Values estimated by a neural network for possibly hypothetical materials (not first-principles results).

When monoclinic Sn₅TeSe₅ in C2/m, monoclinic is calculated with ML-r2SCAN+rVV10, the real part of the relative permittivity at 633 nm is 15.5.
When monoclinic U₅Ir₄Zr₂ in P2/m, monoclinic is calculated with ML-DFT-r2SCAN, the real part of the relative permittivity at 633 nm is -1.6.
When orthorhombic RaMgRh in Pnma, orthorhombic is calculated with ML-DFT-r2SCAN, the real part of the relative permittivity at 633 nm is -0.6.
When hexagonal V₁₂Sc₇ in P6̄, hexagonal is calculated with ML-DFT-r2SCAN, the real part of the relative permittivity at 633 nm is 0.3.
We ran ML-DFT-r2SCAN on monoclinic La₆C₂O₃Ta in C2/m, monoclinic and found that its real part of the relative permittivity at 633 nm is -0.6.
We ran ML-DFT-r2SCAN on Ga4Sn3GeRh3Au in Fmm2 and found that its real part of the relative permittivity at 633 nm is -1.3.
When tetragonal Pd₂NiSn in I4/m, tetragonal is calculated with ML-DFT-r2SCAN, the real part of the relative permittivity at 633 nm is -6.4.
We ran ML-DFT-r2SCAN on monoclinic Sc₆ZnGa₂ in C2/m, monoclinic and found that its real part of the relative permittivity at 633 nm is -0.1.
When orthorhombic CeLuAl in Pnma, orthorhombic is calculated with ML-DFT-r2SCAN, the real part of the relative permittivity at 633 nm is -1.8.
When LaAg3In2 in Cmmm is calculated with ML-DFT-r2SCAN, the real part of the relative permittivity at 633 nm is -6.7.
We ran ML-DFT-r2SCAN on tetragonal BaPtRh₂ in P4/mmm, tetragonal and found that its real part of the relative permittivity at 633 nm is -8.4.
When monoclinic Ba₂NiP₃ in P2₁/c, monoclinic is calculated with ML-DFT-r2SCAN, the real part of the relative permittivity at 633 nm is 5.8.
We ran ML-DFT-r2SCAN on tetragonal Mg₄Pd₅Ag in P4/mmm, tetragonal and found that its real part of the relative permittivity at 633 nm is -9.3.
When Y6In5Ni in Cmmm is calculated with ML-DFT-r2SCAN, the real part of the relative permittivity at 633 nm is 0.5.
We ran ML-DFT-r2SCAN on ZnInGa2 in P4/mmm and found that its real part of the relative permittivity at 633 nm is -50.1.
When monoclinic V₂Ir₃Pt₃ in Pm, monoclinic is calculated with ML-DFT-r2SCAN, the real part of the relative permittivity at 633 nm is 10.0.